A fitted model's guesses (not calculations).

ML-r2SCAN meta-GGA run on CaNbIn (P4/nmm) finished: ε1 at 633 nm = -0.9
ML-r2SCAN meta-GGA run on Mn2AlGa4Si15C (C2/m) finished: ε1 at 633 nm = 17.7